Surrogate-model predictions

With surrogate r2SCAN+rVV10, we obtain for I4/mcm Cr5B3(112) on P6/mmm YSi2(10-10) a work of separation of 3.72 J/m².